Calculated results with some random noise added

monoclinic HfO2, H atom at an interstitial site beside a Sr atom occupying a Hf site by approximate HSE06 (remark: the host may rearrange around Sr_Hf–H_i(+2); a lower state of Sr_Hf–H_i(+2) may be missing; the host may rearrange around Sr_Hf(+1)) → fixed-charge binding energy for Sr_Hf(+1) + H_i(+1) → Sr_Hf–H_i(+2) 0.31 eV
3C-SiC, vacancy of C next to interstitial H by approximate HSE06 → binding energy of the complex formed via v_C(+2) + H_i(-1) → v_C–H_i(+1) 2.34 eV
α-quartz SiO2 (P3221), Ga replacing a Si atom next to interstitial Na by approximate HSE06 → neutral-state association energy 7.31 eV
wurtzite ZnO, first-neighbour pair formed by N substituting for O and F at a site normally held by O by approximate HSE06 → energy released by the reaction F_O(+1) + N_O(-1) → F_O–N_O(0) 0.1 eV
monoclinic ZrO2, C in place of one O atom paired with Si replacing a Zr atom by approximate HSE06 → binding energy (positive if they attract) (Fermi level at mid-gap) 2.89 eV
alpha-quartz GeO2 (P3121), single Ge vacancy paired with P at a site normally held by Ge at nearest-neighbour distance by approximate HSE06 (remark: the host may rearrange around P_Ge–v_Ge(+1); P_Ge–v_Ge can rearrange into a lower defect; v_Ge can rearrange into a lower defect) → energy released by the reaction P_Ge(+1) + v_Ge(0) → P_Ge–v_Ge(+1) 1.03 eV
α-Al2O3, one C atom in place of a host Al atom and one Ca atom in place of a host Al atom on neighbouring sites by approximate HSE06 → binding energy associated with C_Al(+1) + Ca_Al(-1) → C_Al–Ca_Al(0) 1.29 eV
β-Si3N4, B occupying one Si site and B substituting for Si side by side by approximate HSE06 (remark: the host may rearrange around B_Si–B_Si(+1)) → binding energy of the pair in charge state +1 1.81 eV
Hf0.5Zr0.5O2 in hafnia's polar orthorhombic form, with Hf and Zr in alternate (001) planes, carbon on the oxygen site next to strontium substituting for hafnium by approximate HSE06 → complex binding energy, C_O(-2) + Sr_Hf(-2) → C_O–Sr_Hf(-4) -1.56 eV
wurtzite AlN (P63mc), Ge_Al-Hf_Al complex by approximate HSE06 → energy lowering upon pairing, Ge_Al(+1) + Hf_Al(+1) → Ge_Al–Hf_Al(+2) -0.69 eV
wurtzite GaN, nearest-neighbor pair of a tin atom occupying a gallium site and calcium at a gallium site by approximate HSE06 → neutral-state association energy 2.98 eV
β-Ga2O3, C substituting for O adjacent to Ga at an interstitial site by approximate HSE06 → binding energy (positive if they attract) (C_O(0) + Ga_i(+3) → C_O–Ga_i(+3)) 0.72 eV
silicon, N on Si's site next to a vacancy of Si by approximate HSE06 → complex binding energy, N_Si(0) + v_Si(0) → N_Si–v_Si(0) 2.4 eV